This document contains no calculations or measurements, only machine-learned estimates of what each named method would give. Some random noise has been added.

The predicted binding energy (neutral pair relative to its separate neutral parts, positive if bound) for a single La atom replacing Zn in the first coordination shell of the Se monovacancy in ZnSe (F-43m), using ML-predicted HSE06, is 1.50 eV.
This section concerns a layer of Co(0001) on a substrate of TaN-ended ε-Fe2N-type Ta2N(-12-11) with a sheet density of 1.2e15 H atoms per cm² sandwiched between them (remark: this method has passed no lab check, and failed one on pairs that react), whose relaxed separation energy per unit area in ML-predicted r2SCAN+rVV10 is 2.9 J/m².
Using ML-predicted r2SCAN, we find that the segregation energy (dopant energy at the best interface site minus that inside the semiconductor) for the Cl_i defect where amorphous Zr0.8Sc0.2O1.9 meets Ge(001) (remark: an idealized interface; a learned potential made the glass) is about -2.98 eV.
For a system consisting of Co(0001) on Ta-ended tungsten carbide-type TaN(10-11) with 2.5 Cl atoms per square nanometre trapped beneath the film (remark: this method has passed no lab check, and failed one on pairs that react), the ML-predicted r2SCAN+rVV10 relaxed work of separation (cost per unit area of detaching the film, with the impurity on the more favourable face) is 1.99 J/m2.
The ML-predicted r2SCAN data give the relaxed work of adhesion for TiAl(101) in contact with ZrO2-ended BaZrO3(001) (cubic perovskite structure) across an interface containing O at an areal density of 10.2 nm^-2 (remark: not checked against measurements) as 0.8 J/m2.
For an interface holding a sheet density of 6.2e14 B atoms per cm² between In(101) and TiSi2(010) (C54 structure) (remark: this method has passed no lab check, and failed one on pairs that react), the ML-predicted r2SCAN+rVV10 interfacial work of separation (both surfaces relaxed, impurity retained by the one that binds it more strongly) is 1.5 J/m2.
If ML-predicted r2SCAN is used for an extra Ti atom between lattice sites sitting between the ScPd2Ga film and the Si(001) surface (remark: an idealized interface), the resulting segregation energy per dopant atom is about -1.7 eV.
The ML-predicted HSE06 functional places the pairing energy (isolated neutral defects minus neutral pair, positive if bound) for one In atom in place of a host Al atom immediately neighbouring the Cr_i defect in AlAs at 0.5 eV.
Density functional theory with ML-predicted HSE06 puts the defect-pair binding energy for an extra N atom between lattice sites immediately neighbouring a single W atom replacing Ge in Ge (Fd-3m) (remark: all defects neutral) at 2.6 eV.
Note on the 1NN complex of the Ru_i defect with La occupying one Ga site in GaP: binding energy (separated minus paired, all defects neutral) with ML-predicted HSE06 is 1.3 eV.
At the ML-predicted HSE06 level, the pair binding energy for one Nb atom in place of a host Ge atom adjacent to a vacancy in Ge (Fd-3m) (remark: all defects neutral) is about 2.55 eV.
Entry for the first-neighbour pair formed by the C_i defect and one Sr atom in place of a host Si atom in SiGe, ordered as zinc blende (the real alloy is random): ML-predicted HSE06 defect-pair binding energy (all species neutral, positive for attraction) = 1.10 eV.
